Estimates for ideal, clean interfaces

1. Sr2SnS4 (010) (Ama2) on Ca2Si (001) (Pnma): estimated r2SCAN+rVV10 work of separation 1 J/m²
2. BaAg5 (10-10) (P6/mmm) on Ni (100) (Fm-3m): estimated r2SCAN+rVV10 work of separation 2.6 J/m²
3. Pt (100) (Fm-3m) on NbB (111) (Cmcm): estimated r2SCAN+rVV10 work of separation 5.7 J/m²
4. Sr3BiN (100) (Pm-3m) on MgTiO3 (01-12) (R-3): estimated r2SCAN+rVV10 work of separation 1.9 J/m²
5. Re (0001) (P63/mmc) on BaTiF6 (11-20) (R-3m): estimated r2SCAN+rVV10 (remark: this method failed a lab check: work of separation) work of separation 0.6 J/m²
6. P63/mmc Pt2Si3(0001) on Pm-3m NdCd(110): estimated r2SCAN+rVV10 work of separation 2.7 J/m²
7. NbTe2 (10-1) (C2/m) on K2Se3 (010) (Cmc21): estimated r2SCAN+rVV10 (remark: this method failed a lab check: work of separation) work of separation 0.4 J/m²
8. FeRh (111) (Pm-3m) on ScTe (10-13) (P63/mmc): estimated r2SCAN+rVV10 work of separation 2.9 J/m²
9. YCu5 (10-10) (P6/mmm) on PrOCl (001) (P4/nmm): estimated r2SCAN+rVV10 (remark: this method failed a lab check: work of separation) work of separation 0.7 J/m²
10. TaP (001) (I41md) on TiGa3 (101) (I4/mmm): estimated r2SCAN+rVV10 work of separation 4 J/m²
11. BaMoO3 (100) (Pm-3m) on NbPd3 (001) (I4/mmm): estimated r2SCAN+rVV10 work of separation 3.4 J/m²
12. TaAs (103) (I41md) on MgB2 (10-11) (P6/mmm): estimated r2SCAN+rVV10 work of separation 1.8 J/m²
13. Pd (110) (Fm-3m) on TlI (010) (Cmcm): estimated r2SCAN+rVV10 (remark: this method failed a lab check: work of separation) work of separation 1.4 J/m²
14. NbP (101) (I41md) on PtCoO2 (01-12) (R-3m): estimated r2SCAN+rVV10 work of separation 2.9 J/m²
15. Pd3S (110) (Cmcm) on FeNi (001) (P4/mmm): estimated r2SCAN+rVV10 work of separation 3.7 J/m²
16. Na2HgO2 (110) (I4/mmm) on RbPrSe2 (10-14) (R-3m): estimated r2SCAN+rVV10 work of separation 0.6 J/m²
17. ZnIn2Se4 (100) (I-4) on AlP (110) (F-43m): estimated r2SCAN+rVV10 work of separation 0.7 J/m²
18. Co2FeAl (111) (Fm-3m) on Bi2Te3 (0001) (R-3m): estimated r2SCAN+rVV10 (remark: this method failed a lab check: work of separation) work of separation 2 J/m²
19. Ti3AlC (100) (Pm-3m) on Ac2O3 (0001) (P-3m1): estimated r2SCAN+rVV10 (remark: this method failed a lab check: work of separation) work of separation 1.5 J/m²
20. P63/mmc BaNiO3(11-20) on Pnma SrCaGe(100): estimated r2SCAN+rVV10 work of separation 1.9 J/m²
21. FeAs2 (101) (Pnnm) on SrS (100) (Fm-3m): estimated r2SCAN+rVV10 work of separation 0.8 J/m²
22. Bi (0001)–SrO (001) (rock salt type) interface: estimated r2SCAN+rVV10 (remark: this method failed a lab check: a work of adhesion's change between two substrates) work of separation 0.4 J/m²
23. WN (10-10) (P-6m2) on Ir2Si (001) (Pnma): estimated r2SCAN+rVV10 work of separation 1.6 J/m²
24. MgAu (110) (Pm-3m) on PtCoO2 (0001) (R-3m): estimated r2SCAN+rVV10 work of separation 4.2 J/m²
25. WSi2 (001) (I4/mmm) on Rb2Se (110) (Fm-3m): estimated r2SCAN+rVV10 (remark: this method failed a lab check: work of separation) work of separation 0.7 J/m²
26. AuSn (10-11) (P63/mmc) on Na (100) (Im-3m): estimated r2SCAN+rVV10 work of separation 1.5 J/m²
27. Ag3Sn (100) (Pmmn) on ScGe (001) (Cmcm): estimated r2SCAN+rVV10 work of separation 1.6 J/m²
28. La (111) (Fm-3m) on Mo3Si (100) (Pm-3n): estimated r2SCAN+rVV10 work of separation 3.2 J/m²
29. Pt (100) (Fm-3m) on PdCoO2 (01-15) (R-3m): estimated r2SCAN+rVV10 work of separation 3 J/m²
30. Pm-3m HoTl(110) on Im-3m Nb(110): estimated r2SCAN+rVV10 work of separation 3 J/m²
31. I4/mcm Pt3Ge(101) on P41212 Ti5Si4(001): estimated r2SCAN+rVV10 work of separation 4.4 J/m²
32. TiO2 (110) (P42/mnm) on Xe (110) (Fm-3m): estimated r2SCAN+rVV10 work of separation 0.1 J/m²